Estimated by a model fitted to DFT

surrogate r2SCAN+rVV10 predicts that hexagonal Ru₇B₃ (101̄0) on top of orthorhombic InSbS₃ (001) (remark: this method failed a lab check: work of separation) has a work per unit area to separate the interface into two free surfaces of 2.4 J/m2. surrogate r2SCAN+rVV10 predicts that orthorhombic CrB (010) on top of rhombohedral KErTe₂ (0001) (remark: this method failed a lab check: work of separation) has a work per unit area to separate the interface into two free surfaces of 0.5 J/m2. surrogate r2SCAN+rVV10 gives Cmcm SrSn(001) on P63/mmc Ti3AlC2(0001) a work per unit area to separate the interface into two free surfaces of 2 J/m2. surrogate r2SCAN+rVV10 gives orthorhombic SrY₂O₄ (001) on top of tetragonal GeO₂ (110) a work per unit area to separate the interface into two free surfaces of 1.2 J/m2. surrogate r2SCAN+rVV10 predicts that Ba(110) on WO2(111) (tugarinovite structure) (remark: this method has passed no lab check, and failed one on pairs that react) has a reversible work per unit area to separate the interface into two free surfaces of 1.6 J/m2. surrogate r2SCAN+rVV10 predicts that cubic SrCl₂ (111) on top of cubic PbF₂ (111) has a work per unit area to separate the interface into two free surfaces of 0.5 J/m2. surrogate r2SCAN+rVV10 gives cubic Au (111) on top of orthorhombic Sr₂SnS₄ (100) (remark: this method failed a lab check: work of separation) a work per unit area to separate the interface into two free surfaces of 0.6 J/m2. surrogate r2SCAN+rVV10 predicts that cubic Gd₃Ga₅O₁₂ (110) on top of cubic ZnSe₂ (110) has a work per unit area to separate the interface into two free surfaces of 1.2 J/m2. surrogate r2SCAN+rVV10 gives cubic Pt (111) on top of tetragonal ZnSnAs₂ (110) (remark: this method failed a lab check: work of separation) a work per unit area to separate the interface into two free surfaces of 2.4 J/m2. surrogate r2SCAN+rVV10 predicts that orthorhombic Pd₇Se₄ (010) on top of cubic LaMg₃ (100) has a work per unit area to separate the interface into two free surfaces of 3.3 J/m2. surrogate r2SCAN+rVV10 gives hexagonal KSnAs (101̄0) on top of monoclinic ZrMo₂O₈ (201̄) a work per unit area to separate the interface into two free surfaces of 1 J/m2. surrogate r2SCAN+rVV10 gives TaN (101̄1) (P6̄2m) on top of monoclinic Ni₃Sn₄ (201̄) a work per unit area to separate the interface into two free surfaces of 2.2 J/m2.